Estimates for ideal, clean interfaces

orthorhombic silver(III) oxide (010)/tetragonal tin monoxide (001)
functional: ML-estimated r2SCAN+rVV10
separation work: 3.76 J/m²